Surrogate-model predictions

We ran ML-predicted r²SCAN+rVV10 on CuInSe2(110) [I-42d]/LaScO3(100) [Pnma] and found that its work of separation per unit area is 1.08 J/m^2.

We ran ML-predicted r²SCAN+rVV10 on Pnma ZrGe(010) on Pnma PdSi(101) and found that its work of separation per unit area is 2.4 J/m^2.

When TaIr3(110) [Pm-3m]/Bi2SiO5(110) [Cmc21] is calculated with ML-predicted r²SCAN+rVV10 (remark: this method failed a lab check: work of separation), the work of separation per unit area is 2.97 J/m^2.

When ZrO2(100) [Pca21]/BaTe(100) [Fm-3m] is calculated with ML-predicted r²SCAN+rVV10, the work of separation per unit area is 0.86 J/m^2.

When Ti5Si3(10−10) with a Pt(001) overlayer is calculated with ML-predicted r²SCAN+rVV10 (remark: this method has passed no lab check, and failed one on pairs that react), the interface separation energy is 5.48 J/m^2.

We ran ML-predicted r²SCAN+rVV10 on Pd2Si(0001) with a Ba(110) overlayer (remark: this method has passed no lab check, and failed one on pairs that react) and found that its interface separation energy is 2.02 J/m^2.

When V2GaC(0001) [P63/mmc]/WC(10-11) [P-6m2] is calculated with ML-predicted r²SCAN+rVV10, the work of separation per unit area is 5.16 J/m^2.

When Cmcm ScGe(001) on P6/mmm VB2(10-11) is calculated with ML-predicted r²SCAN+rVV10, the work of separation per unit area is 2.44 J/m^2.

When Aea2 Si2CN4(100) on P63/mmc LiNbO2(0001) is calculated with ML-predicted r²SCAN+rVV10, the work of separation per unit area is 0.76 J/m^2.

When V3Sn(110) [Pm-3n]/In(110) [I4/mmm] is calculated with ML-predicted r²SCAN+rVV10, the work of separation per unit area is 3.07 J/m^2.

We ran ML-predicted r²SCAN+rVV10 on WB(112) with a CuAu(101) overlayer (remark: this method has passed no lab check, and failed one on pairs that react) and found that its interface separation energy is 3 J/m^2.

We ran ML-predicted r²SCAN+rVV10 on GdScO3(100) [Pnma]/LaScO3(100) [Pnma] and found that its work of separation per unit area is 2.9 J/m^2.

When Zn(0001) on NbN(110) (rock salt structure) is calculated with ML-predicted r²SCAN+rVV10 (remark: this method has passed no lab check, and failed one on pairs that react), the interface separation energy is 2.21 J/m^2.

When Zr5Te4(100) [I4/m]/GaAs(110) [F-43m] is calculated with ML-predicted r²SCAN+rVV10 (remark: this method failed a lab check: work of separation), the work of separation per unit area is 0.89 J/m^2.

We ran ML-predicted r²SCAN+rVV10 on Fm-3m Pt(100) on Pnma Fe3C(110) and found that its work of separation per unit area is 4.81 J/m^2.

We ran ML-predicted r²SCAN+rVV10 on BaAg5(0001) [P6/mmm]/Ba2SnO4(001) [I4/mmm] (remark: this method failed a lab check: work of separation) and found that its work of separation per unit area is 0.68 J/m^2.